Estimates for ideal, clean interfaces

Calculations on Na (100) deposited on Ge (100) with estimated r²SCAN+rVV10 (remark: this method failed a lab check: work of separation) yield a W_sep of 1.94 J/m2.
With estimated r²SCAN+rVV10, we obtain for Fd-3m YNi2(110) on Pm-3m BaNbO3(111) a W_sep of 2.84 J/m2.
With estimated r²SCAN+rVV10, we obtain for Hf3Al3C5 (0001) deposited on CaF2 (111) (remark: this method failed a lab check: work of separation) a W_sep of 1.28 J/m2.
Calculations on C2/m Ni3Sn4(001) on Cmce Ba2PdF6(100) with estimated r²SCAN+rVV10 (remark: this method failed a lab check: work of separation) yield a W_sep of 0.76 J/m2.
With estimated r²SCAN+rVV10, we obtain for VH2 (111) deposited on TiB (101) a W_sep of 3.49 J/m2.
Calculations on Ta2AlC (0001) deposited on Sn (101) with estimated r²SCAN+rVV10 yield a W_sep of 3.38 J/m2.
Calculations on SrHCl (001) deposited on AuI (001) with estimated r²SCAN+rVV10 yield a W_sep of 0.25 J/m2.
With estimated r²SCAN+rVV10, we obtain for Ir(111) on KTaO3(110) (cubic perovskite structure) (remark: this method failed a lab check: a work of adhesion's change between two substrates) a W_sep of 1.03 J/m2.